Surrogate-model predictions for real and hypothetical materials (not first-principles results).

1. Hf₅Mo₃O₁₉ (space group P-1, #2), neutral vacant hafnium site (VHf), Hf-rich: ML-r²SCAN formation energy E_f 14.70 eV
2. Al₅Sb₃Se₃ (space group Pmm2, #25), neutral vacant aluminum site (VAl), Al-rich: ML-r²SCAN formation energy E_f 2.46 eV
3. CaAl₂Ge₂O₈ (space group P-3, #147), carbon substituting for oxygen (CO): ML-r²SCAN (remark: further charges may be stable) (+/0) CTL above the VBM 3.06 eV
4. Na₂LiF₃ (space group Immm, #71), antisite sodium on the fluorine sublattice (NaF), under the most favorable growth conditions for the defect: ML-r2SCAN with HSE06 band edges (remark: further charges may be stable) formation energy with the Fermi level at midgap 0.34 eV